- PdGe32Mo31 [P-43m]: ML-HSE06 predicted band gap 0.0 eV
- amorphous Y-Si-O-N (cation ratio Y:Si = 59:41, N/(N+O) = 0.47): ML-r2SCAN+rVV10 (remark: a learned potential made the glass) Young's modulus 123 GPa
- NbVMoRu [F-43m]: ML-r2SCAN shear modulus 108 GPa
- La3PdPt3 [Imm2], La and Pt on each other's sites, charge: 0: ML-r2SCAN energy to exchange two nearby atoms 3.0 eV